ML estimates for materials that may not exist (not simulated directly).

ML-DD-RSH-CAM gives a K substitutional on Ba in BaHf(BO3)2 (R-3c, #167) (remark: further charges may be stable) an acceptor ionization energy (0/-) of 1.84 eV.
ML-DD-RSH-CAM predicts that an Al substitutional on Si in Ca4Si2O7F2 (P21/c, #14) (remark: further charges may be stable) has an acceptor ionization energy (0/-) of 2.97 eV.
ML-r2SCAN with HSE06 band edges predicts that a Ge substitutional on Sb in half-Heusler TmPtSb (remark: further charges may be stable; 4f levels left out) has an acceptor ionization energy (0/-) of 0.00 eV.
ML-r2SCAN with HSE06 band edges predicts that a Ti substitutional on Nb in corundum-type Mg4Nb2O9 (remark: further charges may be stable) has an acceptor ionization energy (0/-) of 1.13 eV.
ML-HSE06 predicts that a P substitutional on Se in Ge4Se9 (Pca21, #29) (remark: further charges may be stable) has an acceptor ionization energy (0/-) of 1.33 eV.
ML-HSE06 predicts that a C substitutional on As in InAlAs2 (I-42d, #122) (remark: further charges may be stable) has an acceptor ionization energy (0/-) of 0.03 eV.
ML-r2SCAN with HSE06 band edges predicts that an Al substitutional on Si in YSi3N5 (P212121, #19) (remark: further charges may be stable) has an acceptor ionization energy (0/-) of 0.96 eV.
ML-HSE06 gives Ag on Y's site in Y6Al2SiS14 (P3) (remark: further charges may be stable) an acceptor ionization energy (0/-) of 0.55 eV.
ML-r2SCAN with HSE06 band edges predicts that a F substitutional on O in trirutile ZnTa2O6 (remark: further charges may be stable) has an acceptor ionization energy (0/-) of 4.14 eV.
ML-PBE0 predicts that a Sc substitutional on Hf in HfO2 (Pca21, #29) (remark: further charges may be stable) has an acceptor ionization energy (0/-) of 1.08 eV.
ML-r2SCAN+rVV10 with HSE06 band edges predicts that a vacant Si site in SiSe2 (P21/c, #14) (remark: further charges may be stable) has an acceptor ionization energy (0/-) of 1.74 eV.
ML-r2SCAN with HSE06 band edges predicts that Mn on Y's site in La3YO6 (Ia-3) (remark: further charges may be stable) has an acceptor ionization energy (0/-) of 2.47 eV.